# Properties predicted by machine learning for materials that may not exist

At the ML-r2SCAN+rVV10 shifted to the HSE06 gap level, SbSF$_3$ (#45) shows a birefringence at 589 nm of 0.28. According to ML-r2SCAN+U shifted to the HSE06 gap, Mn3V2Zn7As6O29 (P1) has a birefringence at 589 nm of 0.097. According to ML-r2SCAN+rVV10 shifted to the HSE06 gap, Mn$_2$CaBr$_6$ (#12) has a birefringence at 589 nm of 0.043. According to an ML model of an independent-particle absorption spectrum (r2SCAN+rVV10, shifted to HSE06's gap), Ga$_4$Cd$_9$Te$_{11}$ (#6) has a birefringence at 589 nm of 0.27. According to ML-r2SCAN shifted to the HSE06 gap, Gd$_2$CaS$_2$F$_4$ (#2) has a birefringence at 589 nm of 0.195. According to ML-r2SCAN+rVV10 shifted to the HSE06 gap, PaLiCl$_6$ (#148) has a birefringence at 589 nm of 0.0067. According to ML-r2SCAN+rVV10 shifted to the HSE06 gap, TcK$_2$H$_2$Cl$_4$ (#12) has a birefringence at 589 nm of 0.154. At the ML-r2SCAN+U shifted to the HSE06 gap level, Co$_3$VLi$_4$P$_2$O$_{14}$ (#14) shows a birefringence at 589 nm of 0.134. At the ML-r2SCAN+rVV10 shifted to the HSE06 gap level, Li2CePuSe4 (P1) shows a birefringence at 589 nm of 0.198. At the ML-r2SCAN+rVV10 shifted to the HSE06 gap level, NaHoCl4 (Aem2) shows a birefringence at 589 nm of 0.043. According to ML-r2SCAN+rVV10 shifted to the HSE06 gap, Ge$_{12}$H$_{11}$S$_3$O$_2$ (#2) has a birefringence at 589 nm of 0.47. According to ML-r2SCAN+rVV10 shifted to the HSE06 gap, Si22H24N2CuO8 (P-1) has a birefringence at 589 nm of 0.121. According to ML-r2SCAN+rVV10 shifted to the HSE06 gap, InAgSeS (#9) has a birefringence at 589 nm of 0.103. According to ML-r2SCAN+U+rVV10 shifted to the HSE06 gap, MnF$_5$ (#15) has a birefringence at 589 nm of 0.70. At the ML-r2SCAN+rVV10 shifted to the HSE06 gap level, KSH (#87) shows a birefringence at 589 nm of 0.0199. According to ML-r2SCAN shifted to the HSE06 gap, FeTl$_2$Nb$_3$Pa$_2$O$_{16}$ (#82) has a birefringence at 589 nm of 0.186. According to ML-r2SCAN shifted to the HSE06 gap, Ta$_9$O$_{25}$V (#82) has a birefringence at 589 nm of 0.065. According to ML-r2SCAN shifted to the HSE06 gap, CrNaF$_6$ (#148) has a birefringence at 589 nm of 0.0205. According to ML-r2SCAN shifted to the HSE06 gap, ZnNa$_2$GeS$_4$ (#82) has a birefringence at 589 nm of 0.057. According to ML-r2SCAN shifted to the HSE06 gap, Nb$_2$TiSrO$_8$ (#76) has a birefringence at 589 nm of 0.055. At the ML-r2SCAN+rVV10 shifted to the HSE06 gap level, Bi$_2$MgSr$_2$ (#72) shows a birefringence at 589 nm of 0.35. According to ML-r2SCAN shifted to the HSE06 gap, LuHC$_3$O$_2$ (#14) has a birefringence at 589 nm of 0.45. According to ML-r2SCAN+rVV10 shifted to the HSE06 gap, Be$_4$Si$_2$As$_4$Se$_3$S$_{11}$ (#15) has a birefringence at 589 nm of 0.239. According to ML-r2SCAN+U shifted to the HSE06 gap, MnTiO$_4$ (#63) has a birefringence at 589 nm of 0.169.